Machine-learning estimates, not calculations

| Formula | Case | Method | Result |
|---|---|---|---|
| 4H-SiC | nearest-neighbour configuration of substitutional Si on the C site and the Ni_i defect | surrogate HSE06 | binding energy for Si_C(0) + Ni_i(0) → Si_C–Ni_i(0) 0.56 eV |
| wurtzite GaN | Cd_Ga-P_Ga complex | surrogate HSE06 | binding energy (positive if they attract) (between neutral defects) 3.54 eV |